amorphous Si73Ti14Al13 oxynitride with 30% N | ML-r2SCAN (remark: a learned potential made the glass) | formation energy -2.32 eV/atom
MgZn3S4 (I-42m), P on S's site | ML-r²SCAN with HSE06 band edges (remark: further charges may be stable) | transition level above valence band (0/-1) 1.27 eV
SrIn2SnAs4 (I-42m), at 300 K | ML-r²SCAN+rVV10 | isotopically pure lattice thermal conductivity 1.34 W/(m K)
ZrTe3(001)/PrScO3(100) contact, lattice match 2 | ML-r²SCAN+rVV10 with HSE06 band edges (remark: this method failed a lab check; 4f levels left out) | electron barrier 4.08 eV
rhombohedral C6H38B2CaN18 (No. 148) | ML-r²SCAN+rVV10 | hole mass 11.2 m_e
hexagonal La5InC4 (No. 194) | ML-r2SCAN | shear modulus 26.1 GPa
tetragonal MoTc2Si (100) surface (No. 131) | ML-r2SCAN | surface energy 2.26 J/m2
monoclinic Ta2O2As (100) surface (No. 12) | ML-r²SCAN+rVV10 | work function 4.59 eV
Zn2P2O7 (P21/c), (010) surface, from the bulk band edges | ML-r2SCAN | ionization potential 7.73 eV
cubic CaSrNiMoO6 (No. 216) | ML-r²SCAN+U+rVV10 | predicted band gap 2.51 eV
Ca3AlP3 (P63/m) | an ML model of a calculation of effective masses (r²SCAN on HSE06's structure, without spin-orbit coupling) | mean hole mass 0.93 mₑ
orthorhombic Ba2TiSnPbS6 (No. 43), for T = 300 K | ML-r²SCAN+rVV10 | isotopically pure lattice thermal conductivity 0.60 W/(m K)